Estimates for ideal, clean interfaces

1. Be (0001) on top of N-terminated Ti3AlN (111): surrogate r2SCAN+rVV10 (remark: this method has passed no lab check, and failed one on pairs that react) work of separation 3.23 J/m²
2. P4_2/mnm GeO2 (110)/Fmmm Rb2P3 (111) interface: surrogate r2SCAN+rVV10 work of separation 0.87 J/m²
3. P6_3/mmc NiAs (10-11)/I4/mmm SrGa4 (103) interface: surrogate r2SCAN+rVV10 work of separation 1.82 J/m²
4. F-43m GaAs(111)B on F-43m AlAs(111)A: surrogate r2SCAN+rVV10 work of separation 2.44 J/m²
5. P6_3/mmc Ti3SiC2 (0001)/Pa-3 PdSb2 (100) interface: surrogate r2SCAN+rVV10 work of separation 3.04 J/m²
6. Fm-3m Pt (100)/Pna2_1 ZnSiN2 (100) interface: surrogate r2SCAN+rVV10 (remark: this method failed a lab check: work of separation) work of separation 2.63 J/m²
7. Im-3m Mo (100)/C2/m Sr2Ru3O10 (10-1) interface: surrogate r2SCAN+rVV10 work of separation 4.67 J/m²
8. P-3m1 PtSe2(0001) on Pmn21 Cu2HgSiS4(010): surrogate r2SCAN+rVV10 (remark: this method failed a lab check: work of separation) work of separation 0.39 J/m²
9. Fm-3m Pt (111)/R-3m RbTbSe2 (0001) interface: surrogate r2SCAN+rVV10 (remark: this method failed a lab check: work of separation) work of separation 0.6 J/m²
10. P6_3/mmc Dy (0001)/Pm-3n Nb3Ge (111) interface: surrogate r2SCAN+rVV10 work of separation 3.16 J/m²
11. P4/mmm Ca3BN3(110) on R3m KBrO3(11-20): surrogate r2SCAN+rVV10 work of separation 0.84 J/m²
12. P6_3mc ZnO (10-10)/P4_2/mnm MnF2 (110) interface: surrogate r2SCAN+rVV10 work of separation 0.87 J/m²
13. P4/nmm BiOI (001)/Pnma Sb2Se3 (101) interface: surrogate r2SCAN+rVV10 work of separation 0.17 J/m²
14. Fd-3m ScNi2 (111)/P6_3/mmc MoS2 (0001) interface: surrogate r2SCAN+rVV10 (remark: this method failed a lab check: work of separation) work of separation 1.64 J/m²
15. Cmcm ZrSi (010)/P-62m TaN (10-10) interface: surrogate r2SCAN+rVV10 work of separation 3.27 J/m²
16. R-3m Pt3Te4 (0001)/P4_2/nmc Nb4O5 (101) interface: surrogate r2SCAN+rVV10 work of separation 1.3 J/m²
17. P4/nmm BiOCl(001) on P-3m1 Ho2O2Se(01-11): surrogate r2SCAN+rVV10 work of separation 0.42 J/m²
18. I4_1/amd Sn (110)/Fm-3m Ag (110) interface: surrogate r2SCAN+rVV10 work of separation 1.86 J/m²
19. Fd-3m LiGa (100)/Pnnm RuSb2 (010) interface: surrogate r2SCAN+rVV10 (remark: this method failed a lab check: work of separation) work of separation 1.53 J/m²
20. Fm-3m TiC(100) on R-3m CuRhO2(01-12): surrogate r2SCAN+rVV10 (remark: this method failed a lab check: work of separation) work of separation 2.72 J/m²
21. Pm-3m TaIr3 (110)/P6/mmm YSi2 (10-10) interface: surrogate r2SCAN+rVV10 work of separation 4.8 J/m²
22. Fm-3m VN(100) on Pm-3m PdCu3(100): surrogate r2SCAN+rVV10 work of separation 1.96 J/m²
23. I4_1/amd HfSiO4 (110)/I-42m Cu2CdSiTe4 (001) interface: surrogate r2SCAN+rVV10 work of separation 0.35 J/m²
24. Au (111) on top of Li2CO3 (001): surrogate r2SCAN+rVV10 (remark: this method failed a lab check: a work of adhesion's change between two substrates) work of separation 0.44 J/m²
25. Fm-3m Rh (111)/Fm-3m LaP (100) interface: surrogate r2SCAN+rVV10 (remark: this method failed a lab check: work of separation) work of separation 2.82 J/m²
26. Ni (001) on top of Ca-terminated CaTiO3 (010): surrogate r2SCAN+rVV10 (remark: this method failed a lab check: a work of adhesion's change between two substrates) work of separation 1.39 J/m²
27. Cmce Bi2TeO6 (110)/P4/nmm BiOCl (001) interface: surrogate r2SCAN+rVV10 work of separation 0.37 J/m²
28. Cmcm NiB (111)/Pmmn RuB2 (001) interface: surrogate r2SCAN+rVV10 work of separation 3.18 J/m²
29. I4/mmm ZrH2 (101)/P4/nmm LaOCl (001) interface: surrogate r2SCAN+rVV10 (remark: this method failed a lab check: work of separation) work of separation 0.43 J/m²
30. P6_3/mcm Ti5Si3 (0001)/Fm-3m PbS (111) interface: surrogate r2SCAN+rVV10 (remark: this method failed a lab check: work of separation) work of separation 2.4 J/m²
31. Fd-3m LiGa (111)/Pmn2_1 Ag3AsS4 (010) interface: surrogate r2SCAN+rVV10 (remark: this method failed a lab check: work of separation) work of separation 1.53 J/m²
32. P6222 NbGe2(10-10) on F-43m ZnSe(110): surrogate r2SCAN+rVV10 (remark: this method failed a lab check: work of separation) work of separation 1.12 J/m²